Crystal; Theory; Remark; Work of separation [J/m²]
film of monoclinic MoO₂(101̄) on GaGeTe(0001); ML-r2SCAN+rVV10; this method failed a lab check; 0.25
film of GeS₂(001) on Zr₂N₂S(0001); ML-r2SCAN+rVV10; this method failed a lab check; 0.32
film of Bi₂Se₃(0001) on Fe₃Si(110), lattice match 3; ML-r2SCAN+rVV10; this method failed a lab check; 1.55
film of CaPdF₆(011̄2) on MgF₂(101); ML-r2SCAN+rVV10; this method failed a lab check; 0.77
film of BaWO₄(101) on RuAl₂(001); ML-r2SCAN+rVV10; this method failed a lab check; 0.70
film of NaInS₂(101̄4) on BaAu₂P₄(001); ML-r2SCAN+rVV10; this method failed a lab check; 0.60
C2/m NbSb2(001) on P-6m2 WC(11-20); ML-r2SCAN+rVV10; this method failed a lab check; 3.75
film of Li(110) on β-Co(100); ML-r2SCAN+rVV10; this method failed a lab check; 2.14
film of Ti₈Se₃(201̄) on LaZn(100); ML-r2SCAN+rVV10; this method failed a lab check; 2.77
film of BiCuS₂(001) on Xe(110); ML-r2SCAN+rVV10; this method failed a lab check; 0.15
film of Ti₃AlC(100) on AlAs(110); ML-r2SCAN+rVV10; this method failed a lab check; 1.82
film of SrO(100) on TlF(100); ML-r2SCAN+rVV10; this method failed a lab check; 0.37